Note: every value here is a machine-learned estimate of the named method's result; none was calculated or measured. Some random noise has been added.

The ML-estimated r2SCAN prediction for the minimum segregation energy (interface minus semiconductor interior, at the most favourable site) of a single Au interstitial in the interfacial region of ZrGe/SiGe(001) (remark: an idealized interface) is -2.9 eV.
The value we adopt for the ML-estimated r2SCAN best-site segregation energy (interface minus semiconductor interior) of interstitial Cu at the interface of Ti5Si3 on Ge(110) (remark: an idealized interface) is -2.5 eV.
Based on ML-estimated r2SCAN, the best-site segregation energy for a substitutional Si atom at the interface between W (bcc) and Ge(001) (remark: an idealized interface) is estimated at -0.6 eV.
For substitutional Be on the Si site at the interface between Rh (fcc) and Si(001) (remark: an idealized interface), the dopant segregation energy (positive if the dopant prefers the semiconductor interior to every interface site) expected from ML-estimated r2SCAN is -1.65 eV.
Within ML-estimated r2SCAN, the energy of segregation (dopant at the optimal interface site minus dopant in the semiconductor) for HfRh on Ge(001) with Sn occupying one Ge site at the interface (remark: an idealized interface) comes to -0.50 eV.
We consider one Se atom in place of a host Si atom at the buried interface of TiPt8 (relaxed from COD 1522696)-covered Si(110) (remark: an idealized interface), for which the ML-estimated r2SCAN interfacial segregation energy is about -2.24 eV.
Q: What is the ML-estimated r2SCAN bulk-to-interface segregation energy for Sn at a site normally held by Ge at the plane of contact between amorphous Zr0.8Sc0.2O1.9 and Ge(001) (remark: an idealized interface; a learned potential made the glass)? A: 0.0 eV.
In the ML-estimated r2SCAN description of one W atom in an interstitial position at an interface site in the MoNi3/Si(110) stack (remark: an idealized interface), the segregation energy per atom (most stable interface position minus a position inside the semiconductor) is about -1.98 eV.
